Within ML-r2SCAN+rVV10, the hexagonal MgB2(10-11)/hexagonal GaN(11-20) interface (remark: this method failed a lab check) is found to have an interfacial work of separation of 2.34 J m⁻².

Within ML-r2SCAN+rVV10, the rhombohedral Bi2Te2Se(0001)/cubic BeTe(100) interface, lattice match 2 (remark: this method failed a lab check) is found to have an interfacial work of separation of 0.32 J m⁻².

Within ML-r2SCAN+rVV10, Fm-3m RbCl(100) on Fddd TiSi2(010), fit 2 (remark: this method failed a lab check) is found to have an interfacial work of separation of 0.39 J m⁻².

Within ML-r2SCAN+rVV10, P63/mmc AgCoO2(0001) on P2/c InNbO4(010) (remark: this method failed a lab check) is found to have an interfacial work of separation of 1.21 J m⁻².

Within ML-r2SCAN+rVV10, the tetragonal Zr2Si(211)/rhombohedral Bi2Te3(0001) interface (remark: this method failed a lab check) is found to have an interfacial work of separation of 1.53 J m⁻².

the cubic AlAs(110)/orthorhombic YCrO3(110) interface was studied in ML-r2SCAN+rVV10 (remark: this method failed a lab check), where its interfacial work of separation equals 1.74 J m⁻².

Within ML-r2SCAN+rVV10, the orthorhombic Zn2SnO4(101) [spinel (111)]/cubic PbTe(100) interface (remark: this method failed a lab check) is found to have an interfacial work of separation of 0.97 J m⁻².

the cubic TiRu(110)/orthorhombic RbO(001) interface was studied in ML-r2SCAN+rVV10 (remark: this method failed a lab check), where its interfacial work of separation equals 0.49 J m⁻².

Within ML-r2SCAN+rVV10, the rhombohedral AgScO2(0001)/TiF4(100) [Fdd2] interface, lattice match 2 (remark: this method failed a lab check) is found to have an interfacial work of separation of 0.57 J m⁻².

F-43m ZnS(111)B on P42/mnm RuIn3(101) was studied in ML-r2SCAN+rVV10 (remark: this method failed a lab check), where its interfacial work of separation equals 1.37 J m⁻².

Within ML-r2SCAN+rVV10, the hexagonal AlB2(0001)/tetragonal AlInP2(112) [zincblende (110)] interface (remark: this method failed a lab check) is found to have an interfacial work of separation of 1.34 J m⁻².

the tetragonal MgF2(110)/hexagonal WSe2(0001) interface was studied in ML-r2SCAN+rVV10 (remark: this method failed a lab check), where its interfacial work of separation equals 0.23 J m⁻².

the trigonal TiTe2(0001)/tetragonal CaHCl(001) interface was studied in ML-r2SCAN+rVV10 (remark: this method failed a lab check), where its interfacial work of separation equals 0.22 J m⁻².

the rhombohedral BaNiF6(11-20)/rhombohedral NaRhO2(10-14) interface was studied in ML-r2SCAN+rVV10 (remark: this method failed a lab check), where its interfacial work of separation equals 1.35 J m⁻².

the orthorhombic BeAl2O4(101)/cubic Bi12GeO20(110) interface was studied in ML-r2SCAN+rVV10 (remark: this method failed a lab check), where its interfacial work of separation equals 1.62 J m⁻².

the orthorhombic TaNi3(010)/cubic In2O3(100) interface was studied in ML-r2SCAN+rVV10 (remark: this method failed a lab check), where its interfacial work of separation equals 3.01 J m⁻².